Estimated by a model fitted to DFT

polar orthorhombic HfO2, aluminum at a hafnium site next to a B_Hf substitution | ML-estimated HSE06 | charge-neutral pair binding energy: 1.25 eV